# Predictions of a model fitted to DFT for real and hypothetical materials

1. TiN (001)/bixbyite-type In2O3 (110) interface: ML-r2SCAN+rVV10 (remark: this method failed a lab check) work of interfacial separation per unit area 1.82 J/m^2
2. Ca2SiTe4 (Pnma): ML-DFT-r2SCAN direction-averaged phonon thermal conductivity of the isotopically pure crystal at 300 K from the Boltzmann transport equation with r2SCAN 1.56 W m-1 K-1
3. ScGe on In2AsP (001): ML-DFT-r2SCAN interface energy -0.32 J/m^2
4. orthorhombic SrBiO2Br (Cmcm), selenium-on-bromine substitution (Se_Br): ML-r2SCAN with HSE06 band edges (remark: further charges may be stable) (0/−) charge transition level above the VBM 1.17 eV
5. cubic intermetallic FeAl2 (Pa-3), neutral iron vacancy (V_Fe), under iron-rich conditions: ML-DFT-r2SCAN E_form 1.31 eV
6. orthorhombic YAlO3 (100) deposited on orthorhombic RuSb2 (110): ML-r2SCAN+rVV10 with HSE06 band edges VBO (YAlO3 relative to RuSb2) -3.32 eV
7. Si0.34375Ge0.65625/Ge0.9375Sn0.0625 on Si0.5Ge0.5(001): ML-HSE06+SOC (remark: this method failed a lab check) CBO (Ge0.9375Sn0.0625 relative to Si0.34375Ge0.65625) 0.06 eV
8. rhombohedral Y2RbF7 (yttrium rubidium fluoride) (R-3m): ML-DFT-HSE06 estimated energy gap 9.16 eV
9. Zn2Sb5 (C2/c): ML-DFT-r2SCAN estimated energy gap 0.00 eV
10. cubic intermetallic RuIn (Pm-3m), (110) surface: an ML model of the study of adsorption in HSE06 (starting from r2SCAN+rVV10's structures) E_ads of CO (HSE06) -2.40 eV
11. Hf (0001)/rutile-type TiO2 (101) interface: ML-r2SCAN+rVV10 with HSE06 band edges n-type SBH 0.33 eV
12. monoclinic SrAl2GeS6 (Pm): ML-DFT-r2SCAN (remark: without LO-TO splitting) maximum zone-center phonon frequency (no LO-TO splitting) 503 cm^-1